ML estimates for materials that may not exist (not calculations):

According to ML-r²SCAN, the (001) surface of Na2SiO3 (space group P212121) (from the bulk band edges) has an ionisation energy of 5.14 eV.
According to ML-HSE06, a (11-20) slab of rhombohedral Ca3SiO5 (space group No. 160) (from the bulk band edges) has an ionisation energy of 4.69 eV.
At the ML-HSE06 level, a (1 0 0) slab of monoclinic FeP2 (space group No. 14) (from the bulk band edges) shows an ionisation energy of 5.83 eV.
According to ML-HSE06, a (2 1 3) slab of tetragonal PbCaS2 (space group No. 141) (from the bulk band edges) has an ionisation energy of 4.55 eV.
At the ML-r²SCAN level, the (010) surface of Li2MnGeSe4 (space group Pmn21) (from the bulk band edges) shows an ionisation energy of 5.77 eV.
According to ML-r²SCAN, a (1 1 1) slab of monoclinic Hf2Ho2O7 (space group No. 12) (from the bulk band edges) (remark: 4f levels left out) has an ionisation energy of 6.43 eV.
According to ML-r2SCAN+rVV10, a (2 0 -1) slab of monoclinic Y2GeTe4 (space group No. 12) (from the bulk band edges) has an ionisation energy of 5.02 eV.
At the ML-r2SCAN+U level, a (0 1 0) slab of monoclinic Co2BaGe2O7 (space group No. 15) (from the bulk band edges) shows an ionisation energy of 5.84 eV.
According to ML-HSE06, a (0 1 0) slab of orthorhombic NaF2 (space group No. 61) (from the bulk band edges) has an ionisation energy of 9.65 eV.
At the ML-HSE06 level, a (1 1 0) slab of monoclinic LiCsF2 (space group No. 15) (from the bulk band edges) shows an ionisation energy of 7.70 eV.
According to ML-r²SCAN, a (0 0 1) slab of monoclinic Ga2ZrLi2SiO8 (space group No. 11) (from the bulk band edges) has an ionisation energy of 7.71 eV.
According to ML-HSE06, a (1 3 0) slab of orthorhombic HgBa2As2 (space group No. 36) (from the bulk band edges) has an ionisation energy of 3.12 eV.